Output of a DFT surrogate for known or invented materials (not simulated directly)

ML-r2SCAN+U run on Cd2 Cr1 Ga3 O8 in R3̄m, #166, neutral V_{Cr} defect, Cr-rich finished: formation energy = 8.79 eV
ML-r2SCAN run on La12Cu9As2Pd in Pm, neutral La vacancy, La-rich finished: formation energy = 1.65 eV
ML-r2SCAN run on KDySiSe4 in Pnma, neutral Se vacancy, Se-rich finished: formation energy = 2.46 eV
ML-r2SCAN run on Ca4B11O20F in Cmc21, neutral O vacancy, O-rich finished: formation energy = 6.10 eV
ML-r2SCAN+rVV10 run on Ir1 Os1 S2 Sb1 Te1 in Pca2₁, #29, neutral V_{S} defect, S-rich finished: formation energy = 3.90 eV
ML-HSE06 run on C5 Hf2 Nb4 O21 Sn1 in P1̄, #2, neutral V_{O} defect, O-rich finished: formation energy = 4.69 eV
ML-r2SCAN run on K1 Nb1 O6 Te1 in Ima2, #46, neutral V_{O} defect, O-rich finished: formation energy = 2.33 eV
ML-r2SCAN run on Ba1 La2 Mg1 S5 in I4/mcm, #140, neutral V_{S} defect, S-rich finished: formation energy = 3.88 eV
ML-r2SCAN+U run on Bi1 Mg2 O3 in Immm, #71, neutral V_{Bi} defect, Bi-rich finished: formation energy = 0.00 eV
ML-r2SCAN run on N4 Y1 Zr3 in Cmmm, #65, neutral V_{N} defect, N-rich finished: formation energy = 3.77 eV
ML-r2SCAN+rVV10 run on AgHg2GaS4 in Pmn21, neutral S vacancy, S-rich finished: formation energy = 1.61 eV
ML-r2SCAN run on Al2 As2 Te1 Zn1 in Pmn2₁, #31, neutral V_{As} defect, As-rich finished: formation energy = 4.17 eV
ML-r2SCAN+U run on SrFe2O(PO4)2 in C2, neutral Sr vacancy, Sr-rich finished: formation energy = 11.50 eV
ML-r2SCAN run on Zn9In2Sn in Cmcm, neutral Zn vacancy, Zn-rich finished: formation energy = -0.04 eV
ML-r2SCAN run on Fe1 P1 Sc1 in P6̄2m, #189, neutral V_{Sc} defect, Sc-rich finished: formation energy = 3.27 eV
ML-r2SCAN run on Ga5 N3 Se3 in Cm, #8, neutral V_{Ga} defect, Ga-rich finished: formation energy = 4.10 eV